amorphous SiO2/HfO2 with a mixed-oxide dipole layer (75% Mg, 25% Mo) / ML-r2SCAN (remark: a learned potential made the glass; this method failed a lab check; the HfO2 is largely crystalline) / ΔV_th: -0.28 V
ordered Ga0.5Al0.5As (P-4m2), Si on the Ga site (Si_Ga) / ML-DD-RSH-CAM (remark: further charges may be stable) / (0/1-) charge transition level above the VBM: 2.1 eV
cesium tantalum molybdenum oxide CsTaMoO6 (Imma) / ML-r2SCAN / E_form: -2.6 eV atom⁻¹
Th2ZrTa3Cr6N6 (P3m1) / ML-r2SCAN / bulk modulus B_0: 207 GPa
strontium bismuth iodide Sr4BiI5 (C2/m) / ML-r²SCAN+rVV10 / effective mass of holes: 0.7 m₀
Nb3In/InAlP2(110) stack / ML-r2SCAN / specific interface energy γ_i: 0.3 J/m^2
amorphous In0.6Hf0.4O1.7 on GaN / ML-r²SCAN with hybrid band edges (remark: a learned potential made the glass; this method failed a lab check) / conduction band offset (barrier for electrons): -0.5 eV
amorphous (P2O5)0.271(SnO2)0.361(ZrO2)0.25(Lu2O3)0.118 / ML-r2SCAN (remark: a learned potential made the glass) / static k value: 10
Tb3Al4 intermetallic (P-62m), (10-10) surface / ML-r2SCAN / E_surf: 1.3 J/m^2
AsTh2S3 (001) surface (P-4m2) / ML-r²SCAN+rVV10 / E_surf: 0.8 J/m^2
gold aluminum sulfide AuAlS2 (R3m) / ML-r2SCAN / conduction-band effective mass: 0.3 m₀
NbIr3 on diamond(110) / ML-r²SCAN with HSE06 band edges (remark: this method failed a lab check) / Schottky barrier height for electrons: 4.3 eV
amorphous As8Se7Si18Te67 / ML-r²SCAN+D3 (remark: a learned potential made the glass) / estimated gap without tail states: 1.2 eV
La2BiTaO7 (Cmcm), interstitial La / ML-DD-RSH-CAM (remark: further charges may be stable) / (1+/0) charge transition level above the VBM: 3.8 eV
sodium platinum oxide NaPtO3 (R-3), (01-12) surface / ML-r2SCAN / E_vac − E_F: 5.3 eV
W5RhIr4 intermetallic (P4/mmm) / ML-r²SCAN, quasi-harmonic to first order / r²SCAN orientation-averaged coefficient of linear thermal expansion at 300 K: 6 ×10⁻⁶ K⁻¹
YSn2 intermetallic (P6_222), (10-10) surface / ML-r2SCAN / E_surf: 0.8 J/m^2
cesium zinc molybdenum selenide Cs2ZnMoSe4 (C2/c) / ML-HSE06 / estimated band gap: 1.1 eV
BaSrZn4Ge3Sb3Au4 (R-3m) / ML-r2SCAN / E_form: -0.4 eV atom⁻¹
amorphous Hf0.55Si0.29Al0.16O1.92 / ML-r2SCAN (remark: a learned potential made the glass) / static k value: 12
monolayer α-In2Se3 (tetrahedral In down) on Fe(110) / ML-r²SCAN+rVV10 with HSE06 band edges (remark: this method failed a lab check) / Schottky barrier height for electrons: 0.4 eV
Ni(111)/K-terminated cubic perovskite-structured KMgF3(001) interface / ML-r²SCAN+rVV10 (remark: this method failed a lab check) / interface separation energy: 0.3 J/m^2
amorphous SiO2/HfO2 with an oxide layer of 75% Zr and 25% P / ML-r2SCAN (remark: a learned potential made the glass; this method failed a lab check; the HfO2 is largely crystalline) / ΔV_th: -0.18 V
titanium vanadium oxide TiVO3 (R3c), (11-20) surface / ML-r2SCAN / VBM depth below vacuum: 4.3 eV
MnSn3O8 (Immm), (110) surface / ML-r2SCAN / E_surf: 1.2 J/m^2
Y2CoIrGa intermetallic (Imm2) / ML-r2SCAN / E_form: -0.6 eV atom⁻¹
amorphous Ge12P16Se44Sn28 / ML-r²SCAN with HSE06's shift (remark: a learned potential made the glass; this method failed a lab check) / estimated Tauc gap energy E_T: 0.8 eV
Al16Zn6CuPd2O34 (P-4m2) / ML-HSE06 / estimated band gap: 1.9 eV
β-Al0.5In0.25Ga1.25O3/β-Al2Se3 heterojunction, (001) orientation, at the in-plane lattice constant of β-Lu0.75In1.25O3 / an ML model of a dielectric-dependent hybrid + spin-orbit coupling (remark: this method failed a lab check) / VBO (β-Al0.5In0.25Ga1.25O3 − β-Al2Se3): -0.1 eV
strontium yttrium gallium sulfide Sr2YGaS5 (Cmc2_1), (100) surface, from the bulk band edges / ML-r2SCAN / VBM depth below vacuum: 5.4 eV
Zn11Fe2MoPbO17 (R-3) / ML-r²SCAN+U and HSE06 / static dielectric constant ε_0: 22
AgCu2TaSe4 (P-42m) / ML-r²SCAN+rVV10 / effective mass of holes: 0.8 m₀